1. MgRhSc2B [#123]: ML-r²SCAN plasma frequency 3.52 eV
2. Cd3Sc2Ge3O12 garnet, oxygen self-interstitial: ML-HSE06 (remark: further charges may be stable) (+1/0) charge transition level above the VBM 1.22 eV
3. Ti3In2Fe2Au [#131]: ML-r²SCAN electrical resistivity at 300 K 60 uOhm cm
4. NaSn2(AsO4)3 [#167], at 300 K: ML-r²SCAN isotopically pure lattice thermal conductivity 2.08 W/m-K
5. C14H18MgO [#15]: ML-r2SCAN+rVV10 effective mass of electrons 4.8 m₀
6. Hf2TiO6 [#191]: ML-r²SCAN modulus of rigidity 92 GPa
7. Cs8MgMn7I21Cl3 [#15]: ML-r2SCAN+U+rVV10 and HSE06 clamped-ion dielectric permittivity ε(∞) 3.47
8. KLiMg2Si4O10F2 [C2/m]: ML-PBEsol static k value 6.53
9. Zr3SnN2 [P63/mmc]: ML-r2SCAN+rVV10 bulk modulus B 181 GPa
10. BaLa2ZrO6 [P21/c]: ML-HSE06 (remark: without LO-TO splitting) maximum zone-center phonon frequency (no LO-TO splitting) 662 cm-1
11. Au3In on Ge(001): ML-r2SCAN with HSE06 band edges (remark: this method failed a lab check) electron barrier height 0.68 eV
12. Pt (111)/BaO-terminated BaZrO3 (001): ML-r2SCAN+rVV10 with HSE06 band edges electron barrier height 2.58 eV
13. ZnIn2SiN4 [I-42m]: ML-r²SCAN hole eff. mass 1.05 m₀
14. Sr2ZnN2 (001)/WSe2 (0001) heterointerface: ML-r2SCAN+rVV10 with HSE06 band edges ΔEv (Sr2ZnN2 relative to WSe2) 0.73 eV
15. CuPO4 [#2]: ML-r²SCAN modulus of rigidity 31.5 GPa
16. ScMgAu2 [#8]: ML-r²SCAN E_f -0.74 eV per atom
17. amorphous Al0.67Si0.28Ta0.05O1.69: an ML model of a learned potential dens. 3.01 g cm⁻³
18. Hf8C5N3 [#166]: ML-r²SCAN electrical resistivity at 300 K 11.8 uOhm cm
19. amorphous SiAlOxNy (Si:Al = 62:38, O:N = 79:21): ML-r²SCAN (remark: a learned potential made the glass) energy of formation -2.52 eV per atom
20. In0.5625Al0.4375P/AlAs0.625P0.375 on GaAs(001): ML-HSE06 + spin-orbit coupling (remark: this method failed a lab check) ΔEv (In0.5625Al0.4375P relative to AlAs0.625P0.375) -0.03 eV
21. NbIr (100)/GeAsSe (001) junction: ML-r2SCAN+rVV10 (remark: this method failed a lab check) separation work 2.73 J/m^2
22. In3B2N15O45 [#9]: ML-r2SCAN, quasi-harmonic to first order direction-averaged linear expansion coefficient αL(300 K) computed with the r2SCAN functional 22.7 ppm/°C
23. Be2GaVN4 [#121], substitutional phosphorus on the nitrogen site: ML-DD-RSH-CAM (remark: further charges may be stable) (+1/0) charge transition level above the VBM 1.11 eV
24. Mg4Au2In3 [#12]: ML-r²SCAN predicted band-gap energy 0.00 eV
25. junction between Zn0.125Mg0.875S0.6875Te0.3125 and ZnS1−xTex (x = 0.75) on a (001) InP substrate: ML-HSE06 + spin-orbit coupling (remark: this method failed a lab check) ΔEc (ZnS0.25Te0.75 relative to Zn0.125Mg0.875S0.6875Te0.3125) -0.12 eV
26. amorphous Zr0.53Y0.47O1.765: ML-r2SCAN+rVV10 (remark: a learned potential made the glass) elastic modulus 129 GPa
27. NaCrTiO4 [P21/m]: ML-HSE06 predicted band-gap energy 3.78 eV
28. Ba3Zr2TiO9 [#186]: ML-r2SCAN+U (remark: without LO-TO splitting) maximum zone-center phonon frequency (no LO-TO splitting) 815 cm-1
29. amorphous Mo64B36 oxide: ML-r2SCAN+rVV10 (remark: a learned potential made the glass) formation energy E_f -2.31 eV per atom
30. Li5CaYSnAs2O12 [#4], oxygen self-interstitial: ML-r2SCAN with HSE06 band edges (remark: further charges may be stable) (0/-1) charge transition level above the VBM 2.90 eV
31. TiGaSbMo2O12 [P4/nmm]: ML-r2SCAN+rVV10 hole eff. mass 2.56 m₀
32. BaMo2O4(SbO4)2 [#14]: ML-GW (G₀W₀@r2SCAN) predicted band-gap energy 4.87 eV